Properties predicted by machine learning for possibly hypothetical materials.

- I4/mmm WSi2(001) on Pnma BaI2(001): ML-r2SCAN+rVV10 with HSE06 band edges (remark: this method failed a lab check) Schottky barrier to the conduction band 1.8 eV
- Ba4Al5GePO12 (space group I-4, No. 82), (100)-oriented surface: ML-r²SCAN ionization potential 3.3 eV
- Ca8HfSn7As16 (space group C2, No. 5): ML-r²SCAN mh 0.6 m0
- a-Ge36As19Al6Se39: ML-r2SCAN+D3 (remark: a learned potential made the glass) predicted electronic band gap ignoring tail states 1.4 eV
- tetragonal LaOCl (001) on top of cubic Li2AgSb (100): ML-r2SCAN+rVV10 (remark: this method failed a lab check) W_sep 0.4 J/m^2
- fcc Ag, isolated Zn impurity: ML-r²SCAN dissolution energy from the elemental solute -0.1 eV
- single-layer MoTe2 on an Au (110) electrode: ML-r2SCAN+rVV10 with HSE06 band edges (remark: this method failed a lab check) Schottky barrier to the conduction band 0.5 eV
- Y7C2Sb3 (space group Cmmm): ML-r²SCAN formation energy -0.9 eV per atom